Neural-network predictions for possibly hypothetical materials (not calculations)

Calculations on a-Al0.9Si0.1N1.03/GaN with ML-r2SCAN with hybrid band edges (remark: a learned potential made the glass; this method failed a lab check) yield an electron barrier height of 1.13 eV. Calculations on amorphous Al18Ge15.7Ti5.5O43.8N17 with ML-r2SCAN+rVV10 (remark: a learned potential made the glass) yield a formation energy of -2.12 eV per atom. With ML-r2SCAN, we obtain for a LaZn4/Ge(111) Schottky junction an interfacial energy of 0.12 J/m^2. Calculations on In3La4Sn(121) surface (space group Pmm2) with ML-r2SCAN yield a work function of 3.44 eV. Calculations on (Ga,Rb)Ox-inserted amorphous SiO2/HfO2 (inserted cations: 75% Ga, 25% Rb) with ML-r2SCAN (remark: a learned potential made the glass; this method failed a lab check; the HfO2 is largely crystalline) yield a threshold voltage shift of -0.564 V. Calculations on Ta-site W (W(Ta)) in O9Sr4Ta2 (space group P63/m) with ML-r2SCAN with HSE06 band edges (remark: further charges may be stable) yield a (1+/0) charge transition level above the VBM of 4.16 eV. Calculations on amorphous La40P35Zr25 oxide with ML-r2SCAN+rVV10 (remark: a learned potential made the glass) yield a Young's modulus of 75 GPa. With ML-r2SCAN, we obtain for amorphous Ta85Zr10Si5 oxide (remark: a learned potential made the glass) an ε(0) of 18.1. Calculations on a BeAu/InGaAs2(110) Schottky junction with ML-r2SCAN yield an interfacial energy of 0.71 J/m^2. With ML-r2SCAN+rVV10, we obtain for CaTiO3(010)/AlAs(110) (remark: this method failed a lab check) a W_sep of 1.12 J/m^2. With ML-r2SCAN, we obtain for amorphous germanium-tellurium-selenium (21 at.% Ge, 27 at.% Te and 52 at.% Se) (remark: a learned potential made the glass) an ε(0) of 12.3. With ML-r2SCAN+rVV10, we obtain for InGaO3(11-20)/MgGeP2(001) (remark: this method failed a lab check) a W_sep of 1.73 J/m^2. Calculations on KTa0.5Nb0.5O3/PbSnO3 on SrTiO3(001) with an ML model of a dielectric-dependent hybrid + SOC (remark: this method failed a lab check) yield a conduction-band edge of the second layer above that of the first layer of 0.47 eV. Calculations on Co6Ge6La (space group C2) with ML-r2SCAN yield a plasma frequency of 1.83 eV. With ML-r2SCAN+U, we obtain for inverse spinel nickel gallium oxide(110) surface (space group Imma) a VBM depth below vacuum of 5.90 eV. With ML-r2SCAN, we obtain for Hf3NaO16Si4Ta2(0001) surface (space group P-6m2) a work function of 3.07 eV. Calculations on CuLa15O30Zn7 (space group P3m1) with ML-r2SCAN+rVV10 (remark: without LO-TO splitting) yield an ω_max(Γ) of 636 cm-1. With ML-r2SCAN, we obtain for an isolated Te solute atom in face-centered cubic platinum an enthalpy of dissolution of the solute from its elemental form of 0.65 eV. With ML-r2SCAN with HSE06 band edges, we obtain for an Y2In/SiGe(100) Schottky junction (remark: this method failed a lab check) a φBn of 0.28 eV. With ML-r2SCAN, quasi-harmonic to first order, we obtain for RhSc3 (space group Pm-3n) a r2SCAN-calculated average linear thermal expansivity at T = 300 K of 10.9 ppm/K. With ML-HSE06 on a learned potential's paths, we obtain for Ba migration by the vacancy mechanism in Ba2Sb2O7 (space group Cmc21) (charge: 2, path: the easiest) a migration barrier of 1.71 eV. Calculations on potassium pentavanadate (space group P31m) with ML-r2SCAN yield an effective hole mass of 4.5 m₀. Calculations on amorphous hafnium-antimony-sulfur (24 at.% Hf, 17 at.% Sb and 59 at.% S) with ML-r2SCAN+rVV10 (remark: a learned potential made the glass) yield a Young's modulus of 42.2 GPa. Calculations on Li6NaO20RbSi8 (space group Pm) with ML-r2SCAN+rVV10 yield a predicted band-gap energy of 5.17 eV.